Calculated results with some random noise added

[approximate HSE06] zinc-blende GaP (F-43m), vanadium interstitial migration, neutral, unpaired electrons: 5: migration barrier (in all three dimensions) = 0.52 eV
[approximate r2SCAN] MgO (Fm-3m), migration of interstitial Ga, rock-salt, charge +1: migration barrier (in all three dimensions) = 1.56 eV
[approximate r2SCAN] WSe2, Ru interstitial with charge 0, bulk 2H, unpaired electrons: 2: energy barrier for diffusion (excluding formation) (within the (0 0 1) plane) = 1.11 eV
[approximate HSE06] ZnO (P63mc), F_O–V_O complex, q = +3, wurtzite (remark: The guest and the vacancy have formal charges of one sign, so they may repel, and be kept together only by the definition; The lowest form's or the saddle's largest moves, in the smaller cell and then in HSE06, add up to over 0.8 Å, so HSE06's value is less sure): migration enthalpy (within the (0 0 1) plane) = 1.27 eV
[approximate r2SCAN] AlAs (F-43m), +1 state of interstitial Br atoms, zinc-blende: migration barrier (in all three dimensions) = 1.17 eV
[approximate r2SCAN] rhombohedral LaAlO3, Mn interstitial [+2], unpaired electrons: 3: rate-limiting migration barrier (in all three dimensions) = 2.4 eV
[approximate r2SCAN] InP (F-43m), diffusing Ni interstitials in the +1 charge state, zinc-blende, unpaired electrons: 1: energy barrier for diffusion (excluding formation) (in all three dimensions) = 0.47 eV
[approximate HSE06] GeO2 (P42/mnm), migration of interstitial Na, rutile, charge +1: long-range migration barrier (along [0 0 1]) = 0.32 eV
[approximate r2SCAN] rutile SnO2, interstitial Cr atom in the +3 charge state, unpaired electrons: 3 (remark: By the program's test, r2SCAN's top is a crossing of two electronic states, and not a smooth saddle): energy barrier for diffusion (excluding formation) (along [0 0 1]) = 1.87 eV
[approximate r2SCAN] Rh (Fm-3m), mobile interstitial He, fcc: energy barrier for diffusion (excluding formation) (in all three dimensions) = 0.3 eV
[approximate r2SCAN] Co (P63/mmc), interstitial C atom, hcp: activation energy for migration (within the (0 0 1) plane) = 1.2 eV
[approximate r2SCAN] CaF2 (Fm-3m), S in interstitial configuration in the +2 charge state, fluorite-type: migration barrier (in all three dimensions) = 0.67 eV